Crystal & Theory & Remark & Ideal work of separation (W$_{sep}$) [J/m2] \\
\hline
trigonal CaMg$_{2}$Bi$_{2}$(0001) grown on SnSe(100) (Pnma) & ML-r2SCAN+rVV10 & this method failed a lab check & 0.6 \\
tetragonal NbAs(001) grown on monoclinic Sc$_{2}$Si$_{2}$O$_{7}$(110) & ML-r2SCAN+rVV10 & this method failed a lab check & 1.8 \\